monoclinic LaY$_2$GaO$_6$ [Cc]
functional: ML-r²SCAN
total infrared intensity: 8441 km/mol

Ta2Nb4O15 [Ama2]
functional: ML-r²SCAN
total infrared intensity: 42526 km/mol

cubic yttrium(III) fluoride [Pm$\bar{3}$m]
functional: ML-r²SCAN
total infrared intensity: 1435 km/mol

tetragonal AcAs$_2$O$_4$I [P4/mmm]
functional: ML-r²SCAN
total infrared intensity: 8439 km/mol

tetragonal Ca$_3$Zn$_2$O$_4$Br$_2$ [I4/mmm]
functional: ML-r2SCAN+rVV10 and HSE06
total infrared intensity: 5751 km/mol

triclinic CaZrTeS$_3$O$_3$ [P$\bar{1}$]
functional: ML-r²SCAN
total infrared intensity: 8358 km/mol

SrCaAsF [R3m]
functional: ML-r²SCAN
total infrared intensity: 1273 km/mol

tetragonal Na$_2$B$_2$Ti$_3$O$_{10}$ [I4/mmm]
functional: ML-r²SCAN
total infrared intensity: 26377 km/mol

orthorhombic Mg$_3$SeO$_2$ [Fdd2]
functional: ML-r2SCAN+rVV10 and r2SCAN
total infrared intensity: 2990 km/mol

orthorhombic KGdF$_4$ [Pnma]
functional: ML-r²SCAN
total infrared intensity: 1393 km/mol

BaCdSi2As4 [I-4]
functional: ML-r²SCAN
total infrared intensity: 2355 km/mol

Ni2MnO4 [Cmmm]
functional: ML-r2SCAN+U and HSE06
total infrared intensity: 4514 km/mol

monoclinic Ba$_2$Zr$_3$O$_8$ [C2/m]
functional: ML-r²SCAN
total infrared intensity: 12881 km/mol

Sr4As2O [I4/mmm]
functional: ML-r2SCAN+rVV10 and r2SCAN
total infrared intensity: 3235 km/mol

cubic sodium dodecaborate [Fm$\bar{3}$]
functional: ML-r²SCAN
total infrared intensity: 5356 km/mol

cubic Cd$_2$Se$_2$O$_7$ [Fd$\bar{3}$m]
functional: ML-r2SCAN and HSE06
total infrared intensity: 7168 km/mol

AsN [Cmc21]
functional: ML-r²SCAN
total infrared intensity: 379 km/mol

triclinic CaSn$_2$B$_2$O$_8$ [P$\bar{1}$]
functional: ML-r²SCAN
total infrared intensity: 10982 km/mol

Li2CdSiSe3Te [C2/m]
functional: ML-r2SCAN+rVV10 and r2SCAN
total infrared intensity: 2179 km/mol

Lu3BO6 [Cmc21]
functional: ML-r²SCAN
total infrared intensity: 7890 km/mol

BaRa4CaB4O12 [P31c]
functional: ML-r²SCAN
total infrared intensity: 14606 km/mol

rhombohedral Ba$_3$SmIrO$_6$ [R$\bar{3}$c]
functional: ML-r²SCAN
total infrared intensity: 6970 km/mol

monoclinic silver yttrium double molybdate [C2/m]
functional: ML-r²SCAN
total infrared intensity: 10939 km/mol

triclinic LaYF$_6$ [P$\bar{1}$]
functional: ML-r²SCAN
total infrared intensity: 2556 km/mol

monoclinic LiCoS$_4$O$_6$ [Cm]
functional: ML-r2SCAN+U
total infrared intensity: 6802 km/mol

monoclinic antimonic oxide [Cm]
functional: ML-r²SCAN
total infrared intensity: 5499 km/mol

orthorhombic KEr$_2$CuS$_4$ [Cmcm]
functional: ML-r²SCAN
total infrared intensity: 2821 km/mol

monoclinic AgCoPO$_4$ [C2]
functional: ML-r2SCAN+U and HSE06
total infrared intensity: 4373 km/mol

orthorhombic magnesium wolframate [Cmme]
functional: ML-r2SCAN+U and HSE06
total infrared intensity: 4473 km/mol

Sr2LaSbO6 [P4222]
functional: ML-r²SCAN
total infrared intensity: 7784 km/mol

orthorhombic La$_2$MgMnSe$_5$ [Cmc2$_1$]
functional: ML-r²SCAN
total infrared intensity: 3124 km/mol

AgPdFeO4 [Imma]
functional: ML-r²SCAN
total infrared intensity: 4099 km/mol